Approximate values: calculated results with some random noise added.

The approximate r2SCAN functional places the (-2/-1) defect level above the top of the valence band for the vacancy-nitrogen pair (V$_{Si}$–N$_{C}$) in 4H-SiC (remark: N_C–v_Si can rearrange into a lower defect) at about 2.0 eV.
Here the 3D migration energy E$_m$ (upper bound) for H$_{i}$ migration in Al$_2$O$_3$ (aluminum oxide) (C2/m, No. 12, θ-phase, 1- charge state) is given by approximate r2SCAN as 2.3 eV.
As for Br$_{i}$ migration in YF$_3$ (yttrium fluoride) (Pnma, No. 62, orthorhombic, 1+ charge state), the ΔE$_m$ ([0 1 0] direction) with approximate HSE06 comes out at 1.30 eV.
Method: approximate r2SCAN; property: energy of the highest saddle point for an impurity jump; structure: Mo migration by the vacancy mechanism in Ti (P63/mmc, hcp, on Ti's site, paired with a vacancy of Ti); value: 0.61 eV.
System: N on O's site next to interstitial H in HfSiO4 (I41/amd); functional: approximate HSE06; metastable (+1/+2) defect level below the bottom of the conduction band: 6.6 eV.
For the nitrogen-magnesium pair (N$_{O}$–Mg$_{Hf}$) in ferroelectric orthorhombic HfO$_2$, we find the approximate r2SCAN minimum energy found with respect to the nearest pair for charge -3 and defect–defect distance 4.18 Å to be -0.64 eV.
At the approximate r2SCAN level, the W$_{sep}$ (unrelaxed) for the crystalline MoW–a-HfO$_2$ interface, interfacial oxygen 2 nm⁻² (remark: a learned potential made the glass) is about 2.57 J m-2.
